Machine-learning estimates, not calculations

compound, functional, remark, work of separation [J/m²]
Nb5Ge3 (110) [I4/mcm] deposited on Hf3Te2 (001) [I4/mmm], estimated r2SCAN+rVV10, -, 1.2
aluminum (111) [Fm-3m] deposited on barium hexafluorotitanate (11-20) [R-3m], estimated r2SCAN+rVV10, this method failed a lab check: work of separation, 0.4
cerium (111) on a Si-terminated pentatungsten trisilicide (110) substrate, estimated r2SCAN+rVV10, "this method has passed no lab check, and failed one on pairs that react", 3
scandium monotelluride (10-10) [P63/mmc] deposited on IrGe (101) [Pnma], estimated r2SCAN+rVV10, -, 1.4
Ir2Si (001) [Pnma] deposited on zinc oxide (10-10) [P63mc], estimated r2SCAN+rVV10, this method failed a lab check: work of separation, 1.7
Mo3B2 (201) [P4/mbm] deposited on zinc ferrite (110) [Fd-3m], estimated r2SCAN+rVV10, this method failed a lab check: work of separation, 2.5
scandium aluminate (100) [Pnma] deposited on Ba3W2O9 (01-12) [R-3c], estimated r2SCAN+rVV10, -, 0.9
Ba2ZrO4 (001) [I4/mmm] deposited on barium trisulfide (001) [P-421m], estimated r2SCAN+rVV10, -, 0.4
Fe(110) on Ti-ended TiB2(0001) (aluminium diboride structure), estimated r2SCAN+rVV10, "this method has passed no lab check, and failed one on pairs that react", 5.2
TiRe (100) [Pm-3m] deposited on Pd2Ge (10-10) [P-62m], estimated r2SCAN+rVV10, -, 4.2
zirconium monosulfide (001) [P4/nmm] deposited on barium oxide (100) [Fm-3m], estimated r2SCAN+rVV10, this method failed a lab check: work of separation, 0.5
silver (111) [Fm-3m] deposited on BaAgSb (0001) [P63/mmc], estimated r2SCAN+rVV10, this method failed a lab check: work of separation, 0.7